Formula, Space group, System, Method, Remark, Result
amorphous B60Mg20Si15P5 oxide, -, -, ML-r²SCAN with HSE06's shift, a learned potential made the glass; this method failed a lab check, estimated optical band gap E_g from the Tauc plot 7.27 eV
VCrGa2, "Fm-3m, No. 225", -, "ML-r²SCAN, quasi-harmonic to first order", -, direction-averaged linear expansion coefficient α_L(300 K) computed with the r2SCAN functional 15.1 ×10⁻⁶ K⁻¹
WSb2O6, "P21, No. 4", -, ML-r²SCAN and r²SCAN+rVV10, -, clamped-ion dielectric permittivity ε(∞) 5.30
MoMn2Ir, "P2/m, No. 10", (0 0 1) facet, ML-r2SCAN meta-GGA, -, vacuum work function 4.51 eV
Rh5Si, "P-62m, No. 189", -, ML-r2SCAN meta-GGA, -, G 78 GPa
"amorphous Te-Sb-Ga (28 at.% Sb and 20 at.% Ga, balance Te)", -, -, ML-r2SCAN meta-GGA, a learned potential made the glass, total dielectric constant (electronic + ionic) 29.2
double-layer NbRhTe4, -, -, ML-r²SCAN+rVV10, this method failed a lab check, interlayer separation energy 0.367 J m-2
NbNi3 contact on β-Ga2O3(-201), -, -, ML-r²SCAN with HSE06 band edges, this method failed a lab check, electron Schottky barrier 0.12 eV
CaGa2P2, P63/mmc, -, ML-r2SCAN meta-GGA, -, estimated bandgap energy 0.45 eV
Cs3Tc2Cl9, "P63/mmc, No. 194", T/K = 300, ML-r²SCAN+rVV10, -, monoisotopic lattice thermal conductivity 0.55 W/m·K
CaNiGe, "P-6m2, No. 187", (10-12) facet, ML-r2SCAN meta-GGA, -, surface energy σ 1.01 J m-2
MgHgS2, "P-4m2, No. 115", -, ML-r²SCAN+rVV10, -, "isotope-pure κ_ph at T = 300 K, averaged over directions (BTE, r2SCAN) 2.07 W/m·K"
Gd2Ta3N7, "P-421m, No. 113", temperature: 300, ML-r2SCAN meta-GGA, -, "isotope-pure κ_ph at T = 300 K, averaged over directions (BTE, r2SCAN) 3.10 W/m·K"
Hf2Bi, Pnnm, (100) surface, ML-r2SCAN meta-GGA, -, vacuum work function 4.10 eV
Sr3Si5, P-62m, (11-22) surface, ML-RPBE, -, RPBE adsorption energy of N -0.68 eV
PuSb2, Cmce, -, ML-r²SCAN+rVV10, -, estimated bandgap energy 0.00 eV